Estimated by a model fitted to DFT

surrogate r2SCAN+rVV10 predicts that Fd-3m ScNi2(110) on Im-3m Nb(110) has a work of separation of 4.27 J/m².

surrogate r2SCAN+rVV10 predicts that orthorhombic Bi2TeO5(100)/cubic AlAs(100) has a work of separation of 0.95 J/m².

surrogate r2SCAN+rVV10 gives fcc Al(111)/hexagonal CaAgAs(0001) (remark: this method failed a lab check: work of separation) a work of separation of 0.71 J/m².

surrogate r2SCAN+rVV10 gives hexagonal Ho(0001)/tetragonal ZrO2(001) (remark: this method failed a lab check: work of separation) a work of separation of 2.22 J/m².

surrogate r2SCAN+rVV10 predicts that the Au(111)/LaAlO3(10−14) (rhombohedral perovskite structure) interface (remark: this method failed a lab check: a work of adhesion's change between two substrates) has a work of separation of 0.78 J/m².

surrogate r2SCAN+rVV10 predicts that fcc Rh(111)/cubic LaRu2(111) has a work of separation of 3.68 J/m².

surrogate r2SCAN+rVV10 predicts that Ta(110) on V-ended SrVO3(001) (cubic perovskite structure) (remark: this method has passed no lab check, and failed one on pairs that react) has a work of separation of 3.65 J/m².

surrogate r2SCAN+rVV10 gives cubic V3Ge(110)/orthorhombic InOF(011) (remark: this method failed a lab check: work of separation) a work of separation of 2.96 J/m².

surrogate r2SCAN+rVV10 gives η′-Cu6Sn5(100)/trigonal Ta2C(01-11) a work of separation of 2.68 J/m².

surrogate r2SCAN+rVV10 predicts that tetragonal MoSi2(001)/fergusonite GdNbO4(110) (remark: this method failed a lab check: work of separation) has a work of separation of 1.03 J/m².

surrogate r2SCAN+rVV10 predicts that Pm-3m VTc(110) on Fm-3m Al(110) has a work of separation of 3.78 J/m².

surrogate r2SCAN+rVV10 gives orthorhombic YGe3(010)/cubic ZnSe(100) (remark: this method failed a lab check: work of separation) a work of separation of 1.67 J/m².

surrogate r2SCAN+rVV10 predicts that the Tl(0001)/Bi2O3(−101) (bismite structure) interface (remark: this method failed a lab check: a work of adhesion's change between two substrates) has a work of separation of 0.57 J/m².

surrogate r2SCAN+rVV10 gives P2/c InTaO4(010) on C2/m MgV2O6(001) a work of separation of 1.05 J/m².

surrogate r2SCAN+rVV10 gives tetragonal CrO2(101)/TiO2(101) (P42/mnm) (remark: this method failed a lab check: work of separation) a work of separation of 2.85 J/m².

surrogate r2SCAN+rVV10 gives orthorhombic HfSi(210)/cubic RbHgF3(100) (remark: this method failed a lab check: work of separation) a work of separation of 2.9 J/m².

surrogate r2SCAN+rVV10 predicts that cubic Mo3Ge(100)/δ-NbN(100) has a work of separation of 3.05 J/m².

surrogate r2SCAN+rVV10 gives the Hf(0001)/MoO2(−101) (tugarinovite structure) interface (remark: this method has passed no lab check, and failed one on pairs that react) a work of separation of 4.05 J/m².

surrogate r2SCAN+rVV10 predicts that Fm-3m Al(110) on P63/mmc CrSb(10-10) has a work of separation of 1.66 J/m².

surrogate r2SCAN+rVV10 predicts that tetragonal ZrO2(101)/orthorhombic InI(001) has a work of separation of 0.5 J/m².

surrogate r2SCAN+rVV10 predicts that tetragonal TiAl(101)/tetragonal Cu2ZnSnSe4(100) (remark: this method failed a lab check: work of separation) has a work of separation of 2.12 J/m².

surrogate r2SCAN+rVV10 gives tetragonal TaTe4(100)/trirutile Bi2MgO6(110) (remark: this method failed a lab check: work of separation) a work of separation of 1.04 J/m².

surrogate r2SCAN+rVV10 predicts that hexagonal Tc(0001)/rhombohedral MgPSe3(0001) (remark: this method failed a lab check: work of separation) has a work of separation of 2.22 J/m².

surrogate r2SCAN+rVV10 gives B2 TiRe(100)/D03 Fe3Al(100) a work of separation of 5.97 J/m².

surrogate r2SCAN+rVV10 gives P42/mnm IrO2(100) on Pbcn Mo2C(111) a work of separation of 4.24 J/m².

surrogate r2SCAN+rVV10 gives hexagonal VB2(10-12)/cubic LaS(100) a work of separation of 2.2 J/m².

surrogate r2SCAN+rVV10 gives cubic MgPd(110)/cubic Cu3NbSe4(110) (remark: this method failed a lab check: work of separation) a work of separation of 1.21 J/m².

surrogate r2SCAN+rVV10 predicts that cubic Mo3Ge(110)/cubic ZnSe(110) (remark: this method failed a lab check: work of separation) has a work of separation of 2.16 J/m².

surrogate r2SCAN+rVV10 gives Pm-3m Fe4N(110) on Cmcm ScGe(001) a work of separation of 2.88 J/m².

surrogate r2SCAN+rVV10 predicts that rhombohedral MoB2(10-11)/hexagonal NbN(10-12) has a work of separation of 4.23 J/m².

surrogate r2SCAN+rVV10 predicts that hexagonal YGa2(11-20)/cubic SrMg(100) has a work of separation of 2.03 J/m².

surrogate r2SCAN+rVV10 gives D03 Fe3Al(100)/cubic YPt3(100) a work of separation of 5.36 J/m².